Estimates, from a fitted model

Columns: ML-estimated band gap [eV]; ML-estimated bulk modulus [GPa]; ML-estimated Debye temperature Θ_D [K]
Cu₃CaO₄ | 1.03 95 397
TlAlGeS₄ | 2.83 24.2 215
AgCuVRbS₄ | 1.46 26.7 209
EuBiW₂O₂.₇S₆.₃ | 1.47 45.6 211
VNiNaO₄ | 2.20 82 487
SbTe₀.₀₃S₃.₉₇Rh | 1.21 41.9 263
Gd₃ClO₄ | 5.42 102 327
Ni₀.₂Cu₀.₈GeO₃ | 3.14 92 444